Estimated by a model fitted to DFT

| Formula | Symmetry | Case | Method | Remark | Result |
|---|---|---|---|---|---|
| low quartz (SiO2) | - | Ga-B pair (GaO–BSi) | ML-estimated HSE | shallow levels aren't counted | (+/0) donor level above the valence band 3.42 eV |
| 3C-SiC | F-43m | B on C's site next to Re on C's site | estimated HSE | shallow levels aren't counted | (+/0) donor level above the valence band 1.86 eV |
| molybdenite (MoS2) | No. 194 | K-Cl pair (KMo–ClS) | surrogate HSE | shallow levels aren't counted | (0/-) acceptor level above the valence band 0.45 eV |
| HfZrO4 | No. 7 | H-Lu pair (H_{i}–Lu_{Hf}), an ordered alloy | ML-predicted HSE | shallow levels aren't counted | (0/2-) transition level above the valence band 4.07 eV |
| beta-Ga2O3 | C2/m | As on Ga's site next to a vacancy of Ga | estimated HSE | shallow levels aren't counted | (+/0) donor level above the valence band 1.35 eV |
| zinc-blende GaP | No. 216 | K-Cr pair (K_{i}–Cr_{i}) | ML-estimated HSE | shallow levels aren't counted | (2+/+) double donor level above the valence band 0.95 eV |
| alpha-Al2O3 | R-3c | Fe on Al's site next to Li on Al's site | surrogate HSE | shallow levels aren't counted | (3+/2+) triple donor level above the valence band 0.08 eV |
| cuprite (Cu2O) | - | Y-Na pair (YCu–NaCu) | ML-predicted HSE | shallow levels aren't counted | (+/0) donor level above the valence band 1.57 eV |